Surrogate-model predictions

SiC, diffusing Ta interstitials with charge +3, 4H
functional: surrogate HSE06
activation energy for migration: 2.44 eV

ZrO2 in P42/nmc, C_i(0), tetragonal
functional: surrogate HSE06
migration energy: 1.97 eV